Machine-learning estimates, not calculations

crystal  space group  system  method  result
silicon  -  interstitial Cl next to interstitial Ni  ML-HSE06  binding energy at E_F = the conduction band's bottom 0.32 eV
bixbyite Sc2O3  -  Al-on-Sc substitution in the first coordination shell of Li at an interstitial site  surrogate HSE06  energy gain upon Al_Sc(0) + Li_i(+1) → Al_Sc–Li_i(+1) 0.44 eV
crystalline InGaZnO4, with Ga and Zn ordered in rows  -  nearest-neighbour configuration of Mg occupying one In site and substitutional Hf on the Ga site  estimated HSE06  binding energy (positive if they attract) (between neutral defects) 2.93 eV
wurtzite GaN  -  Ni interstitial paired with one Al atom in place of a host Ga atom at nearest-neighbour distance  ML-estimated HSE06  binding energy (positive if they attract) (Al_Ga(0) + Ni_i(+1) → Al_Ga–Ni_i(+1)) 0 eV
zinc-blende InP  -  Lu atom occupying an In site paired with Si substituting for In  ML-estimated HSE06  binding energy in the neutral charge state 0.04 eV
zinc-blende GaAs  F-43m  nearest-neighbour pair of the Lu_Ga substitutional defect and an interstitial Li atom  ML-HSE06  energy released by the reaction Lu_Ga(0) + Li_i(+1) → Lu_Ga–Li_i(+1) 0.09 eV
monoclinic HfO2  -  In on Hf's site next to La on Hf's site  surrogate HSE06  binding energy at E_F = the conduction band's bottom -0.06 eV
2H-WSe2  P63/mmc  Cu substituting for W directly beside S at a site normally held by Se  estimated HSE06  stabilization energy of the pair in Cu_W(-3) + S_Se(0) → Cu_W–S_Se(-3) 0.06 eV
alpha-quartz SiO2  P3221  Sr on Si's site next to interstitial Li  surrogate HSE06  binding energy (attraction positive) for Sr_Si(-1) + Li_i(+1) → Sr_Si–Li_i(0) 2.01 eV
β-Si3N4  -  As on the Si sublattice as a nearest neighbour of an empty Si lattice site  ML-estimated HSE06  complex binding energy with E_F at the valence band's top 0.49 eV
hexagonal La2O3  -  nearest-neighbour pair of P occupying one La site and an interstitial Cu atom  ML-predicted HSE06  energy released by the reaction P_La(-2) + Cu_i(-1) → P_La–Cu_i(-3) 1.71 eV
monoclinic ZrO2  -  complex of silicon on the zirconium site and a hydrogen atom at an interstitial site  ML-predicted HSE06  binding energy of the complex formed via Si_Zr(0) + H_i(-1) → Si_Zr–H_i(-1) 1.48 eV
wurtzite ZnO  -  Be replacing a Zn atom next to a N_O substitution  ML-predicted HSE06  binding energy (attraction positive) for Be_Zn(0) + N_O(0) → Be_Zn–N_O(0) 0.22 eV
β-Ga2O3  -  Be_Ga-P_Ga pair  estimated HSE06  binding energy of the +2 complex 0.26 eV
germanium  -  F at an interstitial site with one Na atom in an interstitial position as its nearest neighbour  estimated HSE06  pair binding energy (F_i(-1) + Na_i(+1) → F_i–Na_i(0)) 0.53 eV
tetragonal SrTiO3  -  Sc atom occupying a Ti site beside substitutional B on the Ti sublattice  ML-HSE06  binding energy of the 0 complex 0.28 eV
bulk hexagonal BN  -  aluminum in place of one boron atom next to a chlorine interstitial  estimated HSE06  stabilization energy of the pair in Al_B(0) + Cl_i(+1) → Al_B–Cl_i(+1) 0.74 eV
bixbyite In2O3  Ia-3  Nb replacing an In atom next to Ti on the In site  ML-predicted HSE06  E_B (neutral) -0.5 eV
rutile SnO2  -  Ni_Sn substitution beside a B_Sn substitution  estimated HSE06  equilibrium binding energy at the conduction band's bottom -0.46 eV
4H-SiC  P63mc  C occupying one Si site and a single Ti atom replacing Si on neighbouring sites  ML-estimated HSE06  binding energy (positive if they attract) (Fermi level at mid-gap) 0.07 eV
2H-MoS2  P63/mmc  Lu_Mo-Mg_Mo complex  surrogate HSE06  complex binding energy, Lu_Mo(-1) + Mg_Mo(0) → Lu_Mo–Mg_Mo(-1) 0.75 eV
zinc-blende GaP  F-43m  interstitial K paired with C at an interstitial site at nearest-neighbour distance  ML-predicted HSE06  binding energy (positive if they attract) (C_i(-1) + K_i(+1) → C_i–K_i(0)) 0.9 eV
zircon, ZrSiO4  -  1NN complex of the La_Zr substitutional defect with one Ba atom in place of a host Si atom  ML-HSE06  Fermi-level-dependent binding energy at mid-gap -0.6 eV
quartz-type GeO2  -  F at an O site paired with a N atom at an interstitial site  ML-HSE06  binding energy (Fermi level at the host's own trapped hole's level) -1.8 eV
alpha-Al2O3  R-3c  substitutional Fe on the Al sublattice paired with substitutional La on the Al sublattice  ML-estimated HSE06  fixed-charge binding energy (q = +3) -0.14 eV
Hf0.5Zr0.5O2 in hafnia's polar orthorhombic form, with Hf and Zr in alternate (001) planes  -  one W atom in place of a host Zr atom adjacent to I occupying one O site  ML-predicted HSE06  binding energy (positive if they attract) (I_O(+1) + W_Zr(-1) → I_O–W_Zr(0)) 1.06 eV
rock-salt MgO  -  Ba_Mg substitution next to Ti in place of one Mg atom  ML-predicted HSE06  pair binding energy for a Fermi level at the conduction band's bottom 0.19 eV
zinc-blende SiGe  F-43m  Mn_Ge-Fe_i complex, an ordered alloy  surrogate HSE06  energy gain upon Mn_Ge(0) + Fe_i(0) → Mn_Ge–Fe_i(0) 0.69 eV
Cu2O  Pn-3m  Hf on Cu's site next to Na on Cu's site  ML-HSE06  binding energy (positive if they attract) (Hf_Cu(0) + Na_Cu(0) → Hf_Cu–Na_Cu(0)) 0.21 eV
zinc-blende AlAs  -  complex of a Ga atom occupying an Al site and Ga at an Al site  ML-estimated HSE06  fixed-charge binding energy for Ga_Al(0) + Ga_Al(0) → Ga_Al–Ga_Al(0) 0.01 eV
rhombohedral perovskite LaAlO3  -  complex of substitutional Ga on the La sublattice and Sn in place of one Al atom  ML-estimated HSE06  binding energy (positive if they attract) (Ga_La(-2) + Sn_Al(0) → Ga_La–Sn_Al(-2)) 0.48 eV
zinc-blende ZnTe  -  N_i interstitial next to interstitial Na  ML-estimated HSE06  binding energy for E_F pinned at mid-gap 0.7 eV